ThZnPN in R-3m was studied in ML-r²SCAN, where its atomic volume equals 19 Å^3/atom.
Within ML-r²SCAN, K₂LiIn₅Rh₄O₁₅ in F-43m is found to have an atomic volume of 13 Å^3/atom.
Within ML-r2SCAN+U, TiNiTc₂O₈ in C2/m is found to have an atomic volume of 11 Å^3/atom.
Au₅Zn₃Ti₂ in P-3m1 was studied in ML-r²SCAN, where its atomic volume equals 16 Å^3/atom.
ordered Rh₅Ge₁.₅Si₁.₅ in P-62m was studied in ML-r²SCAN, where its atomic volume equals 14 Å^3/atom.
Within ML-r²SCAN, YMgCu₂In₂ in P-3m1 is found to have an atomic volume of 20 Å^3/atom.
MoSe in Pnma was studied in ML-r²SCAN, where its atomic volume equals 19 Å^3/atom.
Sr2Ru2Ga2La in C2/m was studied in ML-r²SCAN, where its atomic volume equals 27 Å^3/atom.
CsZr₂As₃ in P-3m1 was studied in ML-r²SCAN, where its atomic volume equals 27 Å^3/atom.
Within ML-r²SCAN, ZnGa4Fe14N3 in C2/m is found to have an atomic volume of 11 Å^3/atom.
La₂Rh₃MnCu₄ in P-4m2 was studied in ML-r²SCAN, where its atomic volume equals 17 Å^3/atom.
Ti₂P₂S₃ in R-3m was studied in ML-HSE06+D3, where its atomic volume equals 18 Å^3/atom.